Estimated by a model fitted to DFT

ML-predicted r2SCAN+rVV10 predicts that a film of TiSi₂(010) (Cmcm) on Nb(110) (Im-3m) has a work of separation (WoS) of 4.6 J/m².
ML-predicted r2SCAN+rVV10 predicts that a film of CaNb₂O₆(100) (Pbcn) on Se(10-10) (P3₁21) has a work of separation (WoS) of 0.6 J/m².
ML-predicted r2SCAN+rVV10 predicts that Cmcm DyCl3(001) on I4/mmm Sr3Ti2O7(001) has a work of separation (WoS) of 0.4 J/m².
ML-predicted r2SCAN+rVV10 predicts that a film of RuAl(110) (Pm-3m) on Er(0001) (P6₃/mmc) has a work of separation (WoS) of 3.8 J/m².
ML-predicted r2SCAN+rVV10 gives P21/c SrNb2O6(010) on P-43m Cu3VS4(110) a work of separation (WoS) of 0.6 J/m².
ML-predicted r2SCAN+rVV10 gives P63/m Ti3Se4(10-10) on Pnma BaBr2(100) (remark: this method failed a lab check: work of separation) a work of separation (WoS) of 0.6 J/m².
ML-predicted r2SCAN+rVV10 gives a film of LaRu₂(111) (Fd-3m) on LuPd(110) (Pm-3m) a work of separation (WoS) of 2.5 J/m².
ML-predicted r2SCAN+rVV10 predicts that a film of Pb(111) (Fm-3m) on CoGe(001) (C2/m) has a work of separation (WoS) of 2.3 J/m².
ML-predicted r2SCAN+rVV10 gives a film of Cr₃Si(110) (Pm-3n) on LaGaO₃(100) (Pnma) (remark: this method failed a lab check: work of separation) a work of separation (WoS) of 2.6 J/m².
ML-predicted r2SCAN+rVV10 predicts that a film of CoSi(100) (P2₁3) on Mo₃Ge(100) (Pm-3n) has a work of separation (WoS) of 3.8 J/m².
ML-predicted r2SCAN+rVV10 predicts that a film of HfIr₃(111) (Pm-3m) on Ta₂C(0001) (P-3m1) has a work of separation (WoS) of 6.1 J/m².
ML-predicted r2SCAN+rVV10 gives a film of ErMg(110) (Pm-3m) on CaSnF₆(01-12) (R-3) (remark: this method failed a lab check: work of separation) a work of separation (WoS) of 3.8 J/m².
ML-predicted r2SCAN+rVV10 gives a film of TmAu(110) (Pm-3m) on CaSe(100) (Fm-3m) (remark: this method failed a lab check: work of separation) a work of separation (WoS) of 0.8 J/m².
ML-predicted r2SCAN+rVV10 gives a film of YSi(010) (Cmcm) on HfSe₃(001) (P2₁/m) (remark: this method failed a lab check: work of separation) a work of separation (WoS) of 2 J/m².
ML-predicted r2SCAN+rVV10 predicts that a film of Hf(10-10) (P6₃/mmc) on V₃S(101) (I-42m) has a work of separation (WoS) of 3.9 J/m².
ML-predicted r2SCAN+rVV10 gives a film of KI(100) (Fm-3m) on IrF₃(10-14) (R-3c) a work of separation (WoS) of 1.2 J/m².